Please note that all values here are machine-learned estimates of the indicated method's results, not actual calculations or measurements. Some random noise has been added.

For a vacancy of Zr next to Pt on Zr's site in monoclinic ZrO2 (P21/c), we find the estimated HSE06 binding energy (positive if they attract) (between neutral defects) to be 0.58 eV.
For the Re–W complex (Re_Ga–W_i) in gallium monophosphide, the pair binding energy (neutral defects, energy cost of separating the pair) expected from estimated HSE06 is about 1.2 eV.
Within the estimated HSE06 approximation, the binding energy (positive if they attract) (between neutral defects) for a pair made of scandium in an interstitial position and indium-site cobalt (Sc_i–Co_In) in CuAu-I ordered InGaAs2 (P-4m2, chemically ordered alloy) takes the value 0.9 eV.
Note on a vacancy of La next to interstitial C in rhombohedral LaAlO3 (R-3c): binding energy Eb (positive means attraction) for neutral pair from neutral constituents with estimated HSE06 is 4.0 eV.
With the estimated HSE06 functional, the binding energy E_b for neutral pair from neutral constituents (positive means attraction) for C on Ti's site next to interstitial Pd in anatase TiO2 (I41/amd) works out to about 1.0 eV.
Estimated HSE06 predicts the E_b for neutral defects (energy cost of separating the pair) for F on O's site next to La on Cu's site in Cu2O (Pn-3m) to be about 2.00 eV.
Estimated HSE06 pairing energy (positive if bound) for neutral defects for a pair made of a titanium interstitial defect and a niobium-for-gallium substitution in CuAu-I ordered In0.5Ga0.5As (P-4m2, an ordered alloy): about 1.4 eV.
Estimated HSE06 predicts the binding energy (neutral pair from neutral constituents, positive if bound) for Ca_Ga-C_i in gallium(III) nitride to be 1.79 eV.
The short answer is that the estimated HSE06 pair binding energy for neutral defects (positive means attraction) for B_Al-v_Al in AlAs is 0.4 eV.
If you need the binding energy (neutral pair from neutral constituents, positive means attraction) for the Sc-Ti pair (Sc_{Ga}–Ti_{i}) in alpha-GaN, estimated HSE06 gives about 0.9 eV.
With the estimated HSE06 functional, the binding energy (neutral pair from neutral constituents, positive means attraction) for a C–Na defect pair (C_N–Naᵢ) in β-trisilicon tetranitride works out to 3.93 eV.
The binding energy (positive if they attract) (between neutral defects) for Li on Si's site next to P on C's site in 4H-SiC (P63mc), according to estimated HSE06, is 3.9 eV.
